monolayer WSSe (Se side down) on Zn(0001) | ML-r2SCAN+rVV10 with HSE06 band edges (remark: this method failed a lab check) | E_c − E_F at the interface: 0.84 eV
single-layer α-In2Se3 (tetrahedral In down) contacted by Pb (100) | ML-r2SCAN+rVV10 with HSE06 band edges (remark: this method failed a lab check) | E_c − E_F at the interface: 0.16 eV
single-layer α-In2Se3 (octahedral In down) contacted by Ca2N | ML-r2SCAN+rVV10 with HSE06 band edges (remark: this method failed a lab check) | E_c − E_F at the interface: -0.22 eV
single-layer WSSe (S side down) contacted by Td-WTe2 | ML-r2SCAN+rVV10 with HSE06 band edges (remark: this method failed a lab check) | E_c − E_F at the interface: 0.59 eV
single-layer PbI2 contacted by TiC (100) | ML-r2SCAN+rVV10 with HSE06 band edges (remark: this method failed a lab check) | E_c − E_F at the interface: 0.29 eV
monolayer PtS2 on Cr(100) | ML-r2SCAN+rVV10 with HSE06 band edges (remark: this method failed a lab check) | E_c − E_F at the interface: 1.89 eV
monolayer Bi2Se3 on ZrC(100) | ML-r2SCAN+rVV10 with HSE06 band edges (remark: this method failed a lab check) | E_c − E_F at the interface: -0.85 eV
single-layer MoSi2N4 contacted by PtTe | ML-r2SCAN+rVV10 with HSE06 band edges (remark: this method failed a lab check) | E_c − E_F at the interface: 1.08 eV
single-layer SnSe contacted by ZrSiS | ML-r2SCAN+rVV10 with HSE06 band edges (remark: this method failed a lab check) | E_c − E_F at the interface: 1.33 eV
single-layer MoTe2 contacted by Mo (110) | ML-r2SCAN+rVV10 with HSE06 band edges (remark: this method failed a lab check) | E_c − E_F at the interface: 0.65 eV
single-layer α-In2Se3 (tetrahedral In down) contacted by TiN (100) | ML-r2SCAN+rVV10 with HSE06 band edges (remark: this method failed a lab check) | E_c − E_F at the interface: -0.11 eV
monolayer α-In2Se3 (octahedral In down) on Al(110) | ML-r2SCAN+rVV10 with HSE06 band edges (remark: this method failed a lab check) | E_c − E_F at the interface: -0.34 eV
single-layer ZrS3 contacted by Fe (110) | ML-r2SCAN+rVV10 with HSE06 band edges (remark: this method failed a lab check) | E_c − E_F at the interface: 0.09 eV
monolayer Bi2Se3 on Au(111) | ML-r2SCAN+rVV10 with HSE06 band edges (remark: this method failed a lab check) | E_c − E_F at the interface: -0.69 eV
single-layer PtS2 contacted by VTe2 | ML-r2SCAN+rVV10 with HSE06 band edges (remark: this method failed a lab check) | E_c − E_F at the interface: 0.74 eV
single-layer SnS contacted by Zn (10-10) | ML-r2SCAN+rVV10 with HSE06 band edges (remark: this method failed a lab check) | E_c − E_F at the interface: 0.94 eV
single-layer WSSe (Se side down) contacted by Zr (0001) | ML-r2SCAN+rVV10 with HSE06 band edges (remark: this method failed a lab check) | E_c − E_F at the interface: 0.73 eV
single-layer PdS2 contacted by Ni (110) | ML-r2SCAN+rVV10 with HSE06 band edges (remark: this method failed a lab check) | E_c − E_F at the interface: 0.87 eV
monolayer PtSe2 on Rh(111) | ML-r2SCAN+rVV10 with HSE06 band edges (remark: this method failed a lab check) | E_c − E_F at the interface: 1.17 eV
single-layer GaTe contacted by V (110) | ML-r2SCAN+rVV10 with HSE06 band edges (remark: this method failed a lab check) | E_c − E_F at the interface: 0.63 eV
monolayer BiOI on Cu3Au(111) | ML-r2SCAN+rVV10 with HSE06 band edges (remark: this method failed a lab check) | E_c − E_F at the interface: -0.45 eV
single-layer BiOI contacted by As (0001) | ML-r2SCAN+rVV10 with HSE06 band edges (remark: this method failed a lab check) | E_c − E_F at the interface: -0.18 eV
single-layer Sb2Te3 contacted by Pb (111) | ML-r2SCAN+rVV10 with HSE06 band edges (remark: this method failed a lab check) | E_c − E_F at the interface: -0.25 eV
monolayer MoSSe (S side down) on AuAl2(111) | ML-r2SCAN+rVV10 with HSE06 band edges (remark: this method failed a lab check) | E_c − E_F at the interface: 0.38 eV
monolayer WSSe (Se side down) on Rh(100) | ML-r2SCAN+rVV10 with HSE06 band edges (remark: this method failed a lab check) | E_c − E_F at the interface: 1.11 eV
single-layer PbI2 contacted by NbSe2 | ML-r2SCAN+rVV10 with HSE06 band edges (remark: this method failed a lab check) | E_c − E_F at the interface: 1.51 eV
single-layer GeS contacted by Ti (11-20) | ML-r2SCAN+rVV10 with HSE06 band edges (remark: this method failed a lab check) | E_c − E_F at the interface: 1.25 eV
single-layer α-In2Se3 (tetrahedral In down) contacted by WSi2 (110) | ML-r2SCAN+rVV10 with HSE06 band edges (remark: this method failed a lab check) | E_c − E_F at the interface: 0.15 eV
single-layer α-In2Se3 (octahedral In down) contacted by In (001) | ML-r2SCAN+rVV10 with HSE06 band edges (remark: this method failed a lab check) | E_c − E_F at the interface: -0.53 eV
single-layer WSSe (S side down) contacted by Pd (111) | ML-r2SCAN+rVV10 with HSE06 band edges (remark: this method failed a lab check) | E_c − E_F at the interface: 0.90 eV
single-layer MoS2 contacted by Mo (110) | ML-r2SCAN+rVV10 with HSE06 band edges (remark: this method failed a lab check) | E_c − E_F at the interface: 0.75 eV
monolayer WSe2 on Sb(01-12) | ML-r2SCAN+rVV10 with HSE06 band edges (remark: this method failed a lab check) | E_c − E_F at the interface: 0.75 eV